Machine-learning estimates, not calculations

At the estimated r2SCAN+rVV10 level, orthorhombic Cr₃C(010) grown on rhombohedral Bi₃Se₄(0001) shows a work of separation of 3.2 J m⁻².
According to estimated r2SCAN+rVV10, cubic HoHg(110) grown on tetragonal BaO₂(110) (remark: this method failed a lab check: work of separation) has a work of separation of 2.75 J m⁻².
At the estimated r2SCAN+rVV10 level, Pnnm FeAs2(010) on Cm ScAl3N4(010) [wurtzite (11-20)] shows a work of separation of 1.18 J m⁻².
At the estimated r2SCAN+rVV10 level, orthorhombic Ag₃Sn(001) grown on hexagonal Pd₂Ge(112̄1) shows a work of separation of 2.01 J m⁻².